Rough figures, taken from calculations and perturbed at random.

The barrier to long-range migration in three dimensions for interstitial K (K_{i}) diffusion in rhombohedral LaAlO3 (R-3c, #167, q=+1), according to approximate HSE06, is about 1.00 eV.
Approximate r2SCAN with HSE06 band edges p-type barrier height for Ni2Si on Si(110) (remark: this method failed its lab check): 0.53 eV.
For the conduction band offset of MoSi2N4 with respect to HfSe3 of MoSi2N4 on HfSe3, approximate r2SCAN+rVV10 with HSE06 band edges yields about 0.78 eV.
According to approximate r2SCAN, the work of adhesion Wad for rigid separation for AuMo on amorphous Al2O3 (remark: a learned potential made the glass) equals about 0.29 J/m2.
For a VSn2 contact on Ge(001) (remark: this method failed its lab check), the n-type barrier height expected from approximate r2SCAN with HSE06 band edges is about 0.6 eV.
Based on approximate r2SCAN, the charge-state transition level (+2/+3) referenced to the VBM for Cu_{i} in monoclinic HfO2 is estimated at about 0.75 eV.
The metastable charge-state transition level (-1/0) referenced to the VBM that approximate HSE06 assigns to Mg_{Zr} in m-ZrO2 is about 1.87 eV.
